Properties predicted by machine learning for possibly hypothetical materials.

We ran ML-HSE06 + SOC on the junction between In0.25Ga0.75As0.75Sb0.25 and In0.1875Al0.75Ga0.0625As (substrate: GaAs(001)) (remark: this method failed a lab check) and found that its electron barrier from the first layer into the second is 0.34 eV.